Estimates, from a fitted model

For each compound: ML-estimated band gap E_g [eV]; ML-estimated modulus of compression [GPa]
Eu4S7 1.60 76
Zn0.91Ca0.09O 3.30 131
KSm(AsS3)2 2.19 25.6
Ti2.6Tl0.0042Al0.2058O4 0.41 197
Ba2TmTl2Se5 1.79 34.3
Ce4In3BiS12 1.42 63
CdGa2Mg4Te8 1.90 34.8
Eu0.4Sr0.6CdGeSe4 2.13 38.4
Cs5MnSb3Te8 0.90 15.0
Pr3Lu4CoSe12 0.93 67
AlN0.9Sb0.1 3.76 177
Ba2Sr2B4O10 5.45 66
K3Pr0.2Te3Bi0.8 1.15 14.3
H4Se0.25S0.75N2O 4.12 13.5
Eu3Ag2Si2Se8 2.17 42.1
Rb4InSbI12 1.60 11.6
Ge(SO3)2 5.79 20.5
ScBSe3 1.61 43.5
Sr2ScO3F 5.62 106
Ca5(Ga2Se5)2 2.30 40.3
Ce0.77La0.23O1.875 3.23 180
Cu2.1Zn1.04Sn0.384Ge0.096Si0.48Se4 1.46 66
In0.8Ga0.2As0.9P0.1 0.66 63
SmTlO2 2.70 79
AgLiSe4 1.43 32.5
DyV2ErO8 3.60 133
SrY2NiO5 2.47 138
Er0.95Al0.05H3 2.51 81
YSn3Sb3O12 3.46 90
CdP 1.00 66
ErNi0.96Sn0.1Sb0.9 0.15 98
KBiTe2 0.58 28.4